A fitted model's guesses (not simulated directly).

compound; symmetry; system; functional; remark; result
Cu2ZnGeTe3S; Cm, No. 8; -; ML-DFT (LDA); -; K_0 67 GPa
Si20.2B8.7Zr5.9O65.2 glass; -; -; ML-r²SCAN with HSE06's shift; "a learned potential made the glass; this method failed a lab check"; estimated Tauc gap 6.07 eV
DyMoO4Br; C2/m; at 300 K; ML-DFT-r2SCAN; -; isotope-pure lattice thermal conductivity (LTC) 1.44 W/mK
Cr2I; Cmcm; -; ML-r²SCAN+rVV10; -; enthalpy of formation -0.07 eV per atom
CsAlGa2Ag2S6; Cc; -; ML-DFT-r2SCAN; -; r2SCAN-calculated ε_inf 4.98
Zr; P6/mmm; dilute Ge solute; ML-DFT-r2SCAN; -; enthalpy of solution from the pure element -1.08 eV
Ta4FeSi3; I4/mcm, No. 140; (321) slab; ML-DFT-r2SCAN; -; work function 4.31 eV
Y3O4Cl; Cmcm, No. 63; -; ML-DFT-r2SCAN; -; average electron effective mass 0.53 m₀